Machine-learning estimates, not calculations

When trigonal PtSe₂(0001) covered by oP₁₀-CrB₄(001) is calculated with ML-r2SCAN+rVV10, the work of interfacial separation is 1.2 J m-2.

We ran ML-r2SCAN+rVV10 on P6/mmm YSi2(10-10) on R-3m SrUO4(01-12) (remark: this method failed a lab check: work of separation) and found that its work of interfacial separation is 1.2 J m-2.

When cubic Cu₃TaSe₄(110) covered by Cu3Au-type VIr₃(100) is calculated with ML-r2SCAN+rVV10 (remark: this method failed a lab check: work of separation), the work of interfacial separation is 2.7 J m-2.

We ran ML-r2SCAN+rVV10 on Pnma Sr2Si(010) on P-62m SrAs(10-10) and found that its work of interfacial separation is 1.1 J m-2.

When R-3c LaCuO3(10-14) on P63/mmc Re(10-11) is calculated with ML-r2SCAN+rVV10, the work of interfacial separation is 4.4 J m-2.

We ran ML-r2SCAN+rVV10 on P-3m1 Ni2In3(0001) on I4/mmm In(101) and found that its work of interfacial separation is 1.6 J m-2.

When Pm-3m FeRh(100) on Pm-3m YPt3(100) is calculated with ML-r2SCAN+rVV10, the work of interfacial separation is 6.3 J m-2.

We ran ML-r2SCAN+rVV10 on Ti(0001) on Ga2O3(0001) (corundum structure) (remark: this method failed a lab check: a work of adhesion's change between two substrates) and found that its work of separation (WoS) is 3 J m-2.

We ran ML-r2SCAN+rVV10 on cubic RuSi(100) covered by rhombohedral YOF(01-12) and found that its work of interfacial separation is 1.2 J m-2.

We ran ML-r2SCAN+rVV10 on cubic GaSb(111)B covered by hexagonal CdSe(0001)A and found that its work of interfacial separation is 1.4 J m-2.

We ran ML-r2SCAN+rVV10 on tetragonal WSi₂(001) covered by cubic PmPo(100) and found that its work of interfacial separation is 2.1 J m-2.

We ran ML-r2SCAN+rVV10 on cubic Fe(110) covered by cubic ScSe(100) and found that its work of interfacial separation is 2.1 J m-2.

We ran ML-r2SCAN+rVV10 on Im-3m Na(100) on P6/mmm ThNi2(0001) and found that its work of interfacial separation is 1.6 J m-2.

We ran ML-r2SCAN+rVV10 on I4/mmm Hf3Te2(001) on I4/m Zr5Te4(110) and found that its work of interfacial separation is 0.6 J m-2.

When rhombohedral Ba₂PCl(0001) covered by CdI2-type PdTe₂(0001) is calculated with ML-r2SCAN+rVV10 (remark: this method failed a lab check: work of separation), the work of interfacial separation is 0.3 J m-2.

When cubic Li₂Te(111) covered by cubic MgAu(111) is calculated with ML-r2SCAN+rVV10 (remark: this method failed a lab check: work of separation), the work of interfacial separation is 0.9 J m-2.